According to ML-r2SCAN, Cr at infinite dilution in cubic Ag (Fm-3m) has a solution energy referenced to the solute's elemental chemical potential of 0.70 eV.
At the ML-r2SCAN level, orthorhombic Ac2O5Pt (Cmcm) shows a mh of 2.11 m_e.
At the ML-r2SCAN level, the (001) face of tetragonal Co4GeNi15 (P4/mmm) shows an electron work function of 4.67 eV.
At the ML-PBEsol level, monoclinic Ba2InPd6Sb (Pm) shows a resistivity ρ at 300 K of 40.3 uOhm cm.
At the ML-r2SCAN+U level, the (110) face of orthorhombic O6Rh2U (Pnnm) shows an ionization potential of 5.87 eV.
At the ML-r2SCAN+rVV10 level, Ru(0001) [P63/mmc]/ZnS(0001)A [P63mc] [4H polytype] (remark: this method failed a lab check) shows an interfacial work of separation of 2.12 J m⁻².
At the ML-HSE06 level, K2AuBr4 (Pca21) shows a clamped-ion dielectric permittivity ε(∞) of 3.76.
At the ML-r2SCAN level, Nd3Y2Mn2Sn4 (P-3m1) (remark: 4f levels left out) shows an estimated band gap Eg of 0.00 eV.
At the ML-r2SCAN+U+rVV10 level, the (110) face of orthorhombic Ge2In2O5 (Pna21) shows an ionization potential of 5.55 eV.
According to ML-r2SCAN, monoclinic MnPd8Te2 (C2/m) has a plasma frequency ωp of 3.22 eV.
At the ML model of a dielectric-dependent hybrid + SOC level, the Sr0.5Pb0.5HfO3/NaNbO3 heterojunction, coherently strained to (001)-oriented PbHf0.25Sn0.75O3 (remark: this method failed a lab check) shows a CBM of NaNbO3 relative to Sr0.5Pb0.5HfO3 of -1.93 eV.
At the ML-HSE06 + SOC level, the GaAsSb (Sb content 81.25%)/InAlAs (In content 62.5%) heterojunction, coherently strained to (110)-oriented Al0.4375Ga0.5625As0.5625Sb0.4375 (remark: this method failed a lab check) shows a VBM of GaAs0.1875Sb0.8125 relative to In0.625Al0.375As of 0.89 eV.